Estimates for ideal, clean interfaces

Fm-3m LiCl(100) covered by Pmc2_1 ScAlN2(010) [wurtzite (10-10)] by estimated r2SCAN+rVV10 -> work of separation 0.91 J/m²
Pnma Bi2S3(100) covered by R-3m Ba3As2O8(01-12) by estimated r2SCAN+rVV10 -> work of separation 0.51 J/m²
Pnma LaFeO3(100) covered by Pa-3 PtP2(110) by estimated r2SCAN+rVV10 -> work of separation 1.59 J/m²
P6_3/mmc Tc(0001) covered by Pm-3m BaMoO3(111) by estimated r2SCAN+rVV10 -> work of separation 3.28 J/m²
I-43d Sc4C3(100) on I4/mmm SrO2(001) by estimated r2SCAN+rVV10 -> work of separation 2.68 J/m²
Fm-3m LaSb(100) covered by P6_3/mmc Tc(10-10) by estimated r2SCAN+rVV10 -> work of separation 2.26 J/m²
Fd-3m ZnAl2O4(110) covered by Pnma LaGaO3(100) by estimated r2SCAN+rVV10 -> work of separation 3.1 J/m²
Pm-3m TbHg(111) on Pm-3m Na3OCl(100) by estimated r2SCAN+rVV10 (remark: this method failed a lab check: work of separation) -> work of separation 1.76 J/m²
I4/mcm V5Si3(110) covered by P6_3/mmc Zn(0001) by estimated r2SCAN+rVV10 -> work of separation 2.9 J/m²
P3_121 B2O3(01-11) covered by F-43m GaN(110) by estimated r2SCAN+rVV10 -> work of separation 0.79 J/m²
Pm-3m MgPd(110) covered by P-3m1 TiTe2(0001) by estimated r2SCAN+rVV10 -> work of separation 1.19 J/m²
P2/c ScNbO4(110) covered by I4_1md NbAs(001) by estimated r2SCAN+rVV10 (remark: this method failed a lab check: work of separation) -> work of separation 1.62 J/m²
P2_1/m Bi2In4S9(001) covered by P2_1/c SrNb2O6(010) by estimated r2SCAN+rVV10 -> work of separation 0.86 J/m²
I4/mmm Y2BiO2(103) covered by P6/mmm TaB2(10-12) by estimated r2SCAN+rVV10 -> work of separation 1.95 J/m²
Fm-3m Co2MnSi(110) covered by C2/m Sr2Ru3O10(100) by estimated r2SCAN+rVV10 -> work of separation 2.16 J/m²
Pbam Ca2SnO4(010) covered by I4/mcm Nb5Si3(101) by estimated r2SCAN+rVV10 (remark: this method failed a lab check: work of separation) -> work of separation 3.1 J/m²
Pnma CaZrO3(010) covered by I-42d ZnGeAs2(100) by estimated r2SCAN+rVV10 -> work of separation 1.15 J/m²
Pm-3m TmIn3(111) covered by Pmmn Cu3Sn(100) by estimated r2SCAN+rVV10 -> work of separation 1.88 J/m²
P42/mnm TaO2(110) on P63/mmc BN(0001) by estimated r2SCAN+rVV10 (remark: this method failed a lab check: work of separation) -> work of separation 0.37 J/m²
F-43m ZnS(110) covered by Fd-3m Ag2MoO4(110) by estimated r2SCAN+rVV10 -> work of separation 0.87 J/m²
Pm-3n V3Sn(100) covered by Fm-3m Al(100) by estimated r2SCAN+rVV10 -> work of separation 3.02 J/m²
Pm-3n V3Ge(110) covered by Im-3m Mo(110) by estimated r2SCAN+rVV10 -> work of separation 5.4 J/m²
I41/amd Sn(101) on Cmcm BaPdS2(010) by estimated r2SCAN+rVV10 (remark: this method failed a lab check: work of separation) -> work of separation 0.76 J/m²
Fd-3m ScNi2(100) on C2/m NbAs2(20-1) by estimated r2SCAN+rVV10 -> work of separation 3.11 J/m²